# Neural-network predictions for possibly hypothetical materials (not simulated directly)

Calculations on Be8CdN6 in Fmmm with ML-DFT (r2SCAN) yield a bulk modulus of 180 GPa.